# Estimates from a network trained on simulations for real and hypothetical materials

ML-r2SCAN+rVV10 run on AgMg(110) on LiYF4(112) (scheelite structure) (remark: this method failed a lab check) finished: separation work = 0.6 J/m²
ML-r2SCAN+rVV10 run on HfSiO4(101) (zircon structure)/Os(0001) interface (remark: this method failed a lab check) finished: separation work = 1.3 J/m²
ML-r2SCAN+rVV10 run on SrMoO4(112) (scheelite structure)/Al(111) interface (remark: this method failed a lab check) finished: separation work = 0.7 J/m²
ML-r2SCAN+rVV10 run on Cd(0001) on BaWO4(101) (scheelite structure) (remark: this method failed a lab check) finished: separation work = 0.4 J/m²
ML-r2SCAN+rVV10 run on NbSi2(11−21) (C40 structure)/K(110) interface (remark: this method failed a lab check) finished: separation work = 0.9 J/m²
ML-r2SCAN+rVV10 run on B-ended AlB2(0001) (aluminium diboride structure)/Zn(0001) interface (remark: this method failed a lab check) finished: separation work = 1.4 J/m²
ML-r2SCAN+rVV10 run on SiC(10−10) (4H structure)/Ni(111) interface (remark: this method failed a lab check) finished: separation work = 3.5 J/m²
ML-r2SCAN+rVV10 run on Zn(0001) on TiN(110) (rock salt structure) (remark: this method failed a lab check) finished: separation work = 2.2 J/m²
ML-r2SCAN+rVV10 run on Ti-ended Ti2GaC(0001) (211 MAX structure)/Sb(0001) interface (remark: this method failed a lab check) finished: separation work = 2.2 J/m²
ML-r2SCAN+rVV10 run on B-ended NbB2(0001) (aluminium diboride structure)/Pd(111) interface (remark: this method failed a lab check) finished: separation work = 4.0 J/m²
ML-r2SCAN+rVV10 run on VSi-ended V3Si(001) (A15 structure)/Ni(111) interface (remark: this method failed a lab check) finished: separation work = 4.6 J/m²
ML-r2SCAN+rVV10 run on LaInO3(010) (orthorhombic perovskite structure)/Tl(0001) interface (remark: this method failed a lab check) finished: separation work = 1.6 J/m²
ML-r2SCAN+rVV10 run on ZrN(001) (rock salt structure)/Au(111) interface (remark: this method failed a lab check) finished: separation work = 2.4 J/m²
ML-r2SCAN+rVV10 run on Au(001) on MgTiO3(10−14) (ilmenite structure) (remark: this method failed a lab check) finished: separation work = 0.7 J/m²
ML-r2SCAN+rVV10 run on ZrSiO4(101) (zircon structure)/Fe(110) interface (remark: this method failed a lab check) finished: separation work = 1.6 J/m²
ML-r2SCAN+rVV10 run on PbWO4(001) (scheelite structure)/AgMg(110) interface (remark: this method failed a lab check) finished: separation work = 0.8 J/m²
ML-r2SCAN+rVV10 run on GaN(11−20) (wurtzite structure)/Ir(111) interface (remark: this method failed a lab check) finished: separation work = 2.3 J/m²
ML-r2SCAN+rVV10 run on TiN(001) on VN(110) (rock salt structure) (remark: this method failed a lab check) finished: separation work = 2.5 J/m²
ML-r2SCAN+rVV10 run on In(101) on LiCl(110) (rock salt structure) (remark: this method failed a lab check) finished: separation work = 0.3 J/m²
ML-r2SCAN+rVV10 run on Re(0001) on LaOCl(001) (matlockite structure) (remark: this method failed a lab check) finished: separation work = 0.6 J/m²
ML-r2SCAN+rVV10 run on W(110) on Ta2O5(100) (B-type pentoxide structure) (remark: this method failed a lab check) finished: separation work = 1.9 J/m²
ML-r2SCAN+rVV10 run on Ba(110) on Ta-ended TaN(0001) (ε-TaN structure) (remark: this method failed a lab check) finished: separation work = 2.3 J/m²
ML-r2SCAN+rVV10 run on Cu(001) on SiO2(110) (rutile structure) (remark: this method failed a lab check) finished: separation work = 1.0 J/m²
ML-r2SCAN+rVV10 run on LiCl(110) (rock salt structure)/Ag(111) interface (remark: this method failed a lab check) finished: separation work = 0.5 J/m²